Machine-learning estimates, not calculations

According to ML-predicted r²SCAN+rVV10, LiI(111) (Fm3̄m) on GeTe(110) (Fm3̄m) has a work of separation W_sep of 0.29 J/m².
According to ML-predicted r²SCAN+rVV10, SrSn(111) (Cmcm) on Ca₃SiO(100) (Pnma) (remark: this method failed a lab check: work of separation) has a work of separation W_sep of 0.86 J/m².
According to ML-predicted r²SCAN+rVV10, LaPb₃(110) (Pm3̄m) on LaPd₃(100) (Pm3̄m) has a work of separation W_sep of 2.48 J/m².
At the ML-predicted r²SCAN+rVV10 level, Ba₂BiSbO₆(112̄0) (R3̄) on Sr₃P₄(100) (Fdd2) shows a work of separation W_sep of 1.15 J/m².
According to ML-predicted r²SCAN+rVV10, Ga₂O₃(101̄1) (R3̄c) on MgTe(101̄0) (P6₃mc) has a work of separation W_sep of 1.27 J/m².
At the ML-predicted r²SCAN+rVV10 level, Co₂MnGe(100) (Fm3̄m) on Sr₂TiO₄(001) (I4/mmm) (remark: this method failed a lab check: work of separation) shows a work of separation W_sep of 1.98 J/m².
At the ML-predicted r²SCAN+rVV10 level, PdSb₂(111) (Pa3̄) on MoSi₂(001) (I4/mmm) shows a work of separation W_sep of 2.57 J/m².
At the ML-predicted r²SCAN+rVV10 level, AgGaSe₂(101) (I4̄2d) on ZnTe(110) (F4̄3m) shows a work of separation W_sep of 0.28 J/m².
According to ML-predicted r²SCAN+rVV10, GaS(0001) (P6₃/mmc) on Y₂Ge₂O₇(100) (P4₃2₁2) has a work of separation W_sep of 0.3 J/m².
According to ML-predicted r²SCAN+rVV10, Im-3m K(100) on Pm-3m Ti3AlC(100) has a work of separation W_sep of 0.64 J/m².
According to ML-predicted r²SCAN+rVV10, TiRu(100) (Pm3̄m) on ZrO₂(110) (Fm3̄m) (remark: this method failed a lab check: work of separation) has a work of separation W_sep of 2.29 J/m².
At the ML-predicted r²SCAN+rVV10 level, WTe₂(001) (Pmn2₁) on V₂B₃(111) (Cmcm) shows a work of separation W_sep of 0.8 J/m².
According to ML-predicted r²SCAN+rVV10, AuSn₄(010) (Ccce) on ScPd₃(100) (Pm3̄m) has a work of separation W_sep of 2.67 J/m².
According to ML-predicted r²SCAN+rVV10, Fm-3m TiN(100) on P63mc InN(11-20) (remark: this method failed a lab check: work of separation) has a work of separation W_sep of 2.04 J/m².
At the ML-predicted r²SCAN+rVV10 level, MoSi₂(001) (I4/mmm) on AuZn(111) (Pm3̄m) shows a work of separation W_sep of 2.36 J/m².
At the ML-predicted r²SCAN+rVV10 level, Li(110) (Im3̄m) on Fe₃O₄(110) (Fd3̄m) shows a work of separation W_sep of 1.94 J/m².
According to ML-predicted r²SCAN+rVV10, the C(110) (diamond type)/Na(110) interface (remark: this method failed its lab check) has a work of separation W_sep of 1.56 J/m².
According to ML-predicted r²SCAN+rVV10, Cr₅B₃(101) (I4/mcm) on GaP(100) (F4̄3m) (remark: this method failed a lab check: work of separation) has a work of separation W_sep of 3.72 J/m².
At the ML-predicted r²SCAN+rVV10 level, P6/mmm NbAu2(10-10) on Fm-3m ZrN(100) shows a work of separation W_sep of 2.66 J/m².
At the ML-predicted r²SCAN+rVV10 level, Ba₂ZrO₄(110) (I4/mmm) on SrBr₂(110) (P4/n) shows a work of separation W_sep of 0.76 J/m².
According to ML-predicted r²SCAN+rVV10, Na₂HgO₂(001) (I4/mmm) on K₂SnCl₆(100) (Fm3̄m) has a work of separation W_sep of 0.2 J/m².
At the ML-predicted r²SCAN+rVV10 level, Fm-3m PtSn2(111) on I41md NbP(001) shows a work of separation W_sep of 2.71 J/m².
At the ML-predicted r²SCAN+rVV10 level, Pm-3m FeNi3(110) on P6/mmm YSi2(11-20) shows a work of separation W_sep of 3.27 J/m².
At the ML-predicted r²SCAN+rVV10 level, Pm-3m Ti3AlN(100) on Fm-3m CrN(100) (remark: this method failed a lab check: work of separation) shows a work of separation W_sep of 4.56 J/m².
According to ML-predicted r²SCAN+rVV10, Ag(001) on AlF3(01−12) (rhombohedral trifluoride structure) (remark: this method failed a lab check: a work of adhesion's change between two substrates) has a work of separation W_sep of 0.33 J/m².
At the ML-predicted r²SCAN+rVV10 level, I41/amd MoB(001) on P-4m2 Si3Ge(112) [diamond structure (110)] (remark: this method failed a lab check: work of separation) shows a work of separation W_sep of 2.68 J/m².
According to ML-predicted r²SCAN+rVV10, Pm-3n V3Sb(111) on P4/mmm MnIr(110) has a work of separation W_sep of 4.43 J/m².
At the ML-predicted r²SCAN+rVV10 level, Zr₂InN(0001) (P6₃/mmc) on SrCN₂(112̄0) (R3̄m) (remark: this method failed a lab check: work of separation) shows a work of separation W_sep of 1.12 J/m².
According to ML-predicted r²SCAN+rVV10, P63/mmc Nb2AlC(0001) on I-42d ZnCN2(110) (remark: this method failed a lab check: work of separation) has a work of separation W_sep of 1.92 J/m².
According to ML-predicted r²SCAN+rVV10, Cmcm HfTe5(010) on Fm-3m K2PdCl6(111) (remark: this method failed a lab check: work of separation) has a work of separation W_sep of 0.2 J/m².
At the ML-predicted r²SCAN+rVV10 level, Ni(100) (Fm3̄m) on W₂B(211) (I4/mcm) shows a work of separation W_sep of 5 J/m².
At the ML-predicted r²SCAN+rVV10 level, C2/m CuAl(11-2) on Fm-3m TiN(100) shows a work of separation W_sep of 1.45 J/m².